Formula	Symmetry	Case	Functional	Result
Ba₅Zn₂In	I4/mcm, no. 140	(312) facet	ML-r2SCAN	γ_surf 0.43 J/m^2
rhombohedral GaF₃(11-20)/orthorhombic KCuO₂(010) interface, fit 2	-	-	ML-r2SCAN+rVV10 with HSE06 band edges	valence band offset ΔE_v (positive if lower in KCuO₂) -6.05 eV